Estimates, from a fitted model

For each compound: ML-estimated ΔH_f [eV/atom]; ML-estimated atomic volume Ω [Å³]
HfNCl0.63F0.07 = -2.1 16.1
Mg1.02Se0.9S0.1 = -1.5 20
O10 P2 Y3 = -3.5 12.0
Fe1 Mn2 = -0.04 12.1
Br12 Ge3 I2 Mn1 = -0.71 35
Cl6 Cr1 S8 = -0.49 26
Tb5Mg24 = -0.06 25
Cs3 N1 = -0.11 44
As1 Cl12 Ga3 = -1.2 29
B1 Ba2 H17 Zr6 = -0.61 11.0
Bi1 Mo3 = 0.19 17.3
Ir2 La5 = -0.58 30
Al3 Ru2 (P4132, No. 213) = -0.70 13.8
F9 K3 Y2 = -3.9 15.9
MoF4 = -2.5 12.9
Br6 Cs2 Na1 Nd1 = -2.2 37
Mo8 N23 (P2/c, No. 13) = 0.00 12.4
TiZr2 = -0.04 21
LiAsCl6 = -1.0 24
Lu1 Nd1 O3 = -3.8 14.2
Pd0.95P0.05 = -0.07 14.8
Ru1 Zr2 = -0.44 19.4
K2NaYF6 = -3.6 16.4
GdSCl = -2.5 24
Al1 H6 K3 (P21/c, No. 14) = -0.31 15.5
In2 O7 Pt2 = -1.2 11.4
Cl3 In1 = -1.4 27
C2 Ca1 Li1 O6 V1 = -2.2 11.1
O8 Ti1 W3 = -2.3 10.9
Ga8 Se3 Te9 = -0.60 30
WSe2O7 = -1.4 14.2
Cl2 La1 = -2.5 28